Properties predicted by machine learning for possibly hypothetical materials (not simulated directly):

[ML-PBEsol] MgFe5As6 [P21/m, monoclinic]: resistivity at 300 K = 123 μΩ cm
[ML-r²SCAN] Th4SbAs3 [Cmmm, orthorhombic]: resistivity at 300 K = 22.5 μΩ cm
[ML-r²SCAN] La4AlCoRu2 [P2/m]: resistivity at 300 K = 85 μΩ cm
[ML-PBEsol + spin-orbit coupling] Ni2ErGa [Fm-3m]: resistivity at 300 K = 31.6 μΩ cm
[ML-PBEsol] La5Ga5Co10C3N2 [Cmcm, orthorhombic]: resistivity at 300 K = 124 μΩ cm
[ML-PBEsol] MoIr2B4 [Immm, orthorhombic]: resistivity at 300 K = 10.4 μΩ cm
[ML-r²SCAN] Mo7Ru6B8 [P6/m, hexagonal]: resistivity at 300 K = 109 μΩ cm
[ML-r²SCAN] Li4Mg2AlSi [P-4m2, tetragonal]: resistivity at 300 K = 12.2 μΩ cm